{"compound": "Ca3Al2P4", "space_group": "C2/c", "system": "Ti(Al)", "method": "ML-HSE06", "remark": "further charges may be stable", "transition level above valence band (0/-1) [eV]": 1.56}
{"compound": "Y3Ga5O12", "space_group": "Ia-3d", "system": "Mg on Ga's site", "method": "ML-r2SCAN with HSE06 band edges", "remark": "further charges may be stable", "transition level above valence band (0/-1) [eV]": 1.09}
{"compound": "CuGaMoO5", "space_group": "Pbca", "system": "Pm(Mo)", "method": "ML-r2SCAN with HSE06 band edges", "remark": "further charges may be stable; 4f levels left out", "transition level above valence band (0/-1) [eV]": 0.77}
{"compound": "TlIBr6", "space_group": "P2_1", "system": "Se(Br)", "method": "ML-r2SCAN+rVV10 with HSE06 band edges", "remark": "further charges may be stable", "transition level above valence band (0/-1) [eV]": 1.16}
{"compound": "Mg2PdO4", "space_group": "Pbam", "system": "V(Mg)", "method": "ML-HSE06", "remark": "further charges may be stable", "transition level above valence band (0/-1) [eV]": 0.76}
{"compound": "TlAlGeS3", "space_group": "P2_1/m", "system": "Mg(Al)", "method": "ML-HSE06", "remark": "further charges may be stable", "transition level above valence band (0/-1) [eV]": 0.00}
{"compound": "Ba3Al3Ge2SbO14", "space_group": "P321", "system": "La on Ba's site", "method": "ML-HSE06", "remark": "further charges may be stable", "transition level above valence band (0/-1) [eV]": 4.71}
{"compound": "ordered inverse spinel magnesium gallium oxide", "space_group": "P4_122", "system": "N(O)", "method": "ML-r2SCAN with HSE06 band edges", "remark": "further charges may be stable", "transition level above valence band (0/-1) [eV]": 2.51}
{"compound": "CaGe4O9", "space_group": "C2", "system": "Li on Ca's site", "method": "ML-DD-RSH-CAM", "remark": "further charges may be stable", "transition level above valence band (0/-1) [eV]": 2.56}
{"compound": "Zr6TiMo3O23", "space_group": "P-3m1", "system": "Nb(Zr)", "method": "ML-r2SCAN with HSE06 band edges", "remark": "further charges may be stable", "transition level above valence band (0/-1) [eV]": 4.05}
{"compound": "ordered Hf0.75Ti0.25O2", "space_group": "P1", "system": "N(O)", "method": "ML-r2SCAN with HSE06 band edges", "remark": "further charges may be stable", "transition level above valence band (0/-1) [eV]": 1.85}
{"compound": "GeSi5", "space_group": "P-3m1", "system": "H(i)", "method": "ML-r2SCAN with HSE06 band edges", "remark": "further charges may be stable", "transition level above valence band (0/-1) [eV]": 0.73}
{"compound": "YBiSe3", "space_group": "P2_1/m", "system": "Mg(Y)", "method": "ML-HSE06", "remark": "further charges may be stable", "transition level above valence band (0/-1) [eV]": 0.04}
{"compound": "Sr2ZrSnSi2O10", "space_group": "P-1", "system": "Cr(Sn)", "method": "ML-HSE06", "remark": "further charges may be stable", "transition level above valence band (0/-1) [eV]": 2.25}
{"compound": "CsCuS", "space_group": "Cmcm", "system": "Cu(S)", "method": "ML-r2SCAN with HSE06 band edges", "remark": "further charges may be stable", "transition level above valence band (0/-1) [eV]": 1.78}
{"compound": "ZnGa2GeN4", "space_group": "I-42m", "system": "Sr(Zn)", "method": "ML-DD-RSH-CAM", "remark": "further charges may be stable", "transition level above valence band (0/-1) [eV]": 4.03}
{"compound": "Ga2O3 (gallia)", "space_group": "C2/m", "system": "Mg(Ga)", "method": "ML-DD-RSH-CAM", "remark": "further charges may be stable", "transition level above valence band (0/-1) [eV]": 2.02}
{"compound": "ordered CuIn0.5Ga0.5TeSe", "space_group": "C2", "system": "Mg(In)", "method": "ML-HSE06", "remark": "further charges may be stable", "transition level above valence band (0/-1) [eV]": 0.04}
{"compound": "Na8Ta2O9", "space_group": "P-1", "system": "V(Na)", "method": "ML-r2SCAN with HSE06 band edges", "remark": "further charges may be stable", "transition level above valence band (0/-1) [eV]": 1.51}
{"compound": "ordered GaSb0.25As0.75", "space_group": "P-43m", "system": "Mg(Ga)", "method": "ML-HSE06", "remark": "further charges may be stable", "transition level above valence band (0/-1) [eV]": 0.03}
{"compound": "GeB3", "space_group": "Imma", "system": "Ga on Ge's site", "method": "ML-r2SCAN with HSE06 band edges", "remark": "further charges may be stable", "transition level above valence band (0/-1) [eV]": 0.91}
{"compound": "Zr2Pt2GaBi", "space_group": "I-42d", "system": "Ta(Bi)", "method": "ML-r2SCAN with HSE06 band edges", "remark": "further charges may be stable", "transition level above valence band (0/-1) [eV]": 0.81}
{"compound": "Rb2Be3Se4", "space_group": "Ibam", "system": "N on Se's site", "method": "ML-r2SCAN with HSE06 band edges", "remark": "further charges may be stable", "transition level above valence band (0/-1) [eV]": 0.87}
{"compound": "PNF2", "space_group": "Cmc21", "system": "S on F's site", "method": "ML-HSE06", "remark": "further charges may be stable", "transition level above valence band (0/-1) [eV]": 3.34}